Estimated by a model fitted to DFT

{"formula": "triclinic HZO(101) [baddeleyite (-101)] covered by ErMg(100)", "xc": "surrogate r2SCAN+rVV10", "remark": "this method failed a lab check: work of separation", "interface separation energy [J/m^2]": 2.3}
{"formula": "tantalum(100) covered by titanium disilicide (111) [Fddd]", "xc": "surrogate r2SCAN+rVV10", "interface separation energy [J/m^2]": 4.3}
{"formula": "scandium chloride (0001) covered by ScNiBi(110)", "xc": "surrogate r2SCAN+rVV10", "interface separation energy [J/m^2]": 0.3}
{"formula": "CaPtO3(011) covered by sodium iodide (100)", "xc": "surrogate r2SCAN+rVV10", "interface separation energy [J/m^2]": 0.7}